Rough figures, taken from calculations and perturbed at random.

Result for crystalline Ta3ZrN4 on amorphous HfO2 with 2 O/nm² between them (remark: a learned potential made the glass), approximate r2SCAN level, unrelaxed interfacial separation energy per unit area: about 1.63 J m⁻².
Approximate r²SCAN+rVV10 unrelaxed separation energy per unit area for an Al(100) contact to ZrNCl monolayer: 0.26 J m⁻².
Question: For the 2D heterostructure SnSe/BiBrTe (remark: this method failed a lab check: barrier for holes), what is the VBO (BiBrTe relative to SnSe) in approximate r²SCAN+rVV10 with HSE06 band edges? Answer: about -1.51 eV.
With approximate r²SCAN+rVV10 with HSE06 band edges, the CBO (AlAs relative to Sb2TeSe2) for a F-43m AlAs(111)A/R3m Sb2TeSe2(0001) heterostructure is 0.3 eV.
For the metastable E(+2/+1) - E_VBM of an O vacancy defect next to substitutional Ti on the In site in bixbyite In2O3 (Ia-3), approximate PBE0 yields 2.77 eV.
The predicted metastable E_CBM - E(0/-1) for As vacancy in zinc-blende AlAs (F-43m), using approximate HSE06, is 0.33 eV.
In the approximate r2SCAN description of the Au host with Te solute at T = 700 K, the E_seg,min is -0.47 eV.
Note on substitutional Zr on the Y site next to substitutional Si on the Y site in bixbyite Y2O3: E(0/-1) - E_VBM with approximate r2SCAN is about 4.08 eV.
Note on Be substituting for Ge or Si at the interface between Si0.5Ge0.5 and the Ge(001) substrate (1.55×10¹⁴ atoms/cm²) (remark: the alloy is an ordered stand-in): E(Ge site, bulk Si0.5Ge0.5) − E(main interface site) with approximate r2SCAN is 0.51 eV.
The approximate r2SCAN number for the unrelaxed interfacial separation energy per unit area of Al2O3 covered by crystalline Pt (remark: a learned potential made the glass) is 1.30 J m⁻².
The predicted CBO (ZrS2 relative to Mo0.75W0.25Te2) for the 2D heterostructure ZrS2/MoxW1−xTe2 (x = 0.75) (remark: unreliable, as it has next to no gap), using approximate r²SCAN+rVV10 with HSE06 band edges, is about -1.42 eV.
Approximate r2SCAN | substitutional F on the O site next to substitutional Ca on the Y site in cubic Y2O3 (Ia-3) | E(d = 4.33 Å) − E(nearest pair) for q = 0 (lowest found) | 0.2 eV
The E(d = 3.61 Å) − E(nearest pair) for q = +1 (lowest found) that approximate r2SCAN assigns to As on Si's site next to Si on C's site in 4H-SiC (P63mc) (remark: As_Si–Si_C(+1) can rearrange into a lower defect; As_Si–Si_C can rearrange into a lower defect) is about 0.5 eV.
Within approximate r2SCAN, the highest transition-state energy among solute hops for Hf-vacancy-assisted migration of Hf-site Si in monoclinic HfO2 (P21/c, q=-4) comes to about 4.12 eV.
Estimated interface separation energy for P63/mmc MoTe2(0001) deposited on Pmn21 Cu2ZnSiS4(010) (approximate r²SCAN+rVV10): 0.49 J m⁻².
With exchange and correlation described by approximate r²SCAN+rVV10 with HSE06 band edges, the VBO (PtTeS relative to PdS2) for the 2D heterostructure PdS2/PtTeS (remark: this method failed a lab check: barrier for holes) is about -0.2 eV.
